{"formula": "film of Sr₃Mo on a-ZrO₂, with 7 O/nm² at the interface", "xc": "ML-DFT-r2SCAN", "remark": "a learned potential made the glass", "work of separation W_sep without relaxation [J/m^2]": 3.13}
{"formula": "P63/mmc Ti2InN(0001) on P63/mmc AuSn(10-10)", "xc": "ML-r2SCAN+rVV10", "remark": "this method failed a lab check", "work of separation [J/m^2]": 3.18}